Estimates for ideal, clean interfaces

Ni<sub>3</sub>Si(100) on Zr<sub>2</sub>Si(001) was studied in estimated r²SCAN+rVV10, where its W<sub>sep</sub> equals 4.6 J m-2. BaZrO<sub>3</sub>(100) on Cu<sub>2</sub>ZnGeTe<sub>4</sub>(001) was studied in estimated r²SCAN+rVV10, where its W<sub>sep</sub> equals 1.1 J m-2. Cu3Au(111) on N-ended MoN(11−20) (δ-MoN structure) was studied in estimated r²SCAN+rVV10 (remark: this method has passed no lab check, and failed one on pairs that react), where its W<sub>sep</sub> equals 1.7 J m-2. HfSi<sub>2</sub>(010) on NbB(111) was studied in estimated r²SCAN+rVV10, where its W<sub>sep</sub> equals 4.5 J m-2. InBi(102) on Pd<sub>3</sub>S(001) was studied in estimated r²SCAN+rVV10, where its W<sub>sep</sub> equals 2 J m-2. Mo(100) on LiPd(10-10) was studied in estimated r²SCAN+rVV10, where its W<sub>sep</sub> equals 3.6 J m-2. CaZnF<sub>4</sub>(101) on monoclinic BiVO<sub>4</sub>(11-1) was studied in estimated r²SCAN+rVV10, where its W<sub>sep</sub> equals 1.3 J m-2. TiGa<sub>3</sub>(112) on In<sub>2</sub>O<sub>3</sub>(100) was studied in estimated r²SCAN+rVV10 (remark: this method failed a lab check: work of separation), where its W<sub>sep</sub> equals 2 J m-2. Within estimated r²SCAN+rVV10, I-4 Ni3P(110) on F-43m CuI(110) (remark: this method failed a lab check: work of separation) is found to have a W<sub>sep</sub> of 1 J m-2. P213 FeSi(110) on Fm-3m BaF2(110) was studied in estimated r²SCAN+rVV10, where its W<sub>sep</sub> equals 0.7 J m-2. BaZrO<sub>3</sub>(100) on TiCoSb(110) was studied in estimated r²SCAN+rVV10, where its W<sub>sep</sub> equals 1.7 J m-2. Within estimated r²SCAN+rVV10, LiPb(10-11) on NdZn(100) is found to have a W<sub>sep</sub> of 2.1 J m-2. Within estimated r²SCAN+rVV10, YPd<sub>3</sub>(100) on Sn(101) is found to have a W<sub>sep</sub> of 3 J m-2. Within estimated r²SCAN+rVV10, LaAsTe(101) on BaAl<sub>2</sub>Te<sub>4</sub>(100) is found to have a W<sub>sep</sub> of 0.3 J m-2. MnAl(001) on Mo<sub>3</sub>B<sub>2</sub>(110) was studied in estimated r²SCAN+rVV10, where its W<sub>sep</sub> equals 5.1 J m-2. Ca(111) on CaO(001) (rock salt structure) was studied in estimated r²SCAN+rVV10 (remark: this method failed a lab check: a work of adhesion's change between two substrates), where its W<sub>sep</sub> equals 0.6 J m-2.